In place of calculations or measurements, all entries below give a machine-learned model's estimate of what the named method would yield. Some random noise has been added.

For one B atom in an interstitial position at the interface that SiGe(100) forms with Ti<sub>2</sub>Pd (remark: an idealized interface), the interface segregation energy (lowest-energy interface site minus semiconductor bulk site) expected from ML-r²SCAN is -2.98 eV.
The table lists the ML-HSE06 interstitial detachment energy (cost of moving the added interstitial far from the cluster, all species neutral) for an interstitial vanadium atom attached to a complex of one vacancy and two Zn on adjoining lattice sites in diamond cubic Si (Fd-3m) as about 2.23 eV.
What does ML-r²SCAN give for the bulk-to-interface transfer energy (dopant energy at the best interface site minus that in the semiconductor) of an interface between Mo and SiGe(100) containing Mg substituting for Si (remark: an idealized interface)? -2.3 eV.
Within the ML-r²SCAN approximation, the segregation energy for H at an interstitial site at the interface between Rh (fcc) and SiGe(100) (remark: an idealized interface) takes the value -1.4 eV.
In this work, the binding energy (positive if they attract) (between neutral defects) for Au on N's site next to interstitial Ag in sinoite (Si2N2O) at the ML-HSE06 level is 3.09 eV.
What does ML-r²SCAN give for the segregation energy (energy change on moving the dopant from inside the semiconductor to its most stable interface site) of an interface between La<sub>4</sub>Rh<sub>3</sub> and Si(111) containing a substitutional B atom (remark: an idealized interface)? about -0.70 eV.
Question: For Be on Hf's site next to Pd on Hf's site in HfO2 (Pca21), what is the E$_{bind}$ (neutral defects, > 0 is attractive) in ML-HSE06? Answer: 0.6 eV.
Here the association energy (neutral defects, > 0 is attractive) for Al on Si's site next to Nb on Ge's site in zinc-blende SiGe (F-43m, an ordered alloy) is given by ML-HSE06 as 0.7 eV.
The entry for the NiAl(110)/Ni<sub>2</sub>Si(210) interface with an amount of P equivalent to 0.14 ML (remark: not checked against measurements) records the ML-r²SCAN work of separation (relaxed separated slabs minus the joined interface, per unit area, with the impurity on its preferred side) as 2.1 J m-2.
In ML-HSE06, the association energy for neutral defects (positive if bound) associated with F replacing O next to P replacing O (FO–PO) in bixbyite indium(III) oxide (Ia-3) is about 1.0 eV.
